Q: What does ML-HSE06 on a learned potential's paths give for oxygen vacancy hopping in LiCuZnGeO<sub>4</sub> (Pc) (ion charge: -2, path: the easiest)?
A: The migration barrier is 0.83 eV.

Q: What does ML-r2SCAN+U on a learned potential's paths give for barium vacancy hopping in Ba<sub>5</sub>Co<sub>4</sub>MnO<sub>14</sub> (P2<sub>1</sub>) (ion charge: 2, path: the easiest)?
A: The migration barrier is 1.53 eV.

Q: What does ML-HSE06 on a learned potential's paths give for O migration by the vacancy mechanism in AgVTeO6 (Cc) (charge: -2, path: the easiest)?
A: The migration barrier is 0.65 eV.

Task: estimate the ML-r2SCAN on a learned potential's paths result for migration of the strontium interstitial in Sr<sub>3</sub>La(CN<sub>2</sub>)<sub>2</sub>F<sub>5</sub> (Cm) (ion charge: 2, path: the easiest).
Answer: migration barrier 0.97 eV